Estimates for ideal, clean interfaces

Crystal & Method & Remark & Work of separation [J/m^2] \\
\hline
LiGa(111)/TiSi2(010) (Fddd) interface & estimated r2SCAN+rVV10 & - & 1.36 \\
Ge2Sb2Te5(0001)/AlO2H(100) interface & estimated r2SCAN+rVV10 & - & 0.23 \\
Zr3Ge(100)/Hf(10-11) interface & estimated r2SCAN+rVV10 & - & 3.42 \\
Im-3m Mo(111) on Pm-3m MgAu(100) & estimated r2SCAN+rVV10 & - & 3.12 \\
CdTe(100)/ScPdSb(110) interface & estimated r2SCAN+rVV10 & - & 1.23 \\
NiSi(001)/LaCu2(10-11) interface & estimated r2SCAN+rVV10 & - & 3 \\
Ta(110) on an YPO4(100) substrate & estimated r2SCAN+rVV10 & this method failed a lab check: a work of adhesion's change between two substrates & 1.22 \\
Fm-3m NdSb(100) on R-3m Ba2NF(10-14) & estimated r2SCAN+rVV10 & this method failed a lab check: work of separation & 0.74 \\
ZrSi2(001)/Si2N2O(100) interface & estimated r2SCAN+rVV10 & this method failed a lab check: work of separation & 2.63 \\
Ti9Se2(010)/TiSi(210) interface & estimated r2SCAN+rVV10 & - & 2.33 \\
Pb(001) on a Si-terminated CoSi(111) substrate & estimated r2SCAN+rVV10 & this method has passed no lab check, and failed one on pairs that react & 1.89 \\
NbGa3(101)/TbN(100) interface & estimated r2SCAN+rVV10 & this method failed a lab check: work of separation & 1.86 \\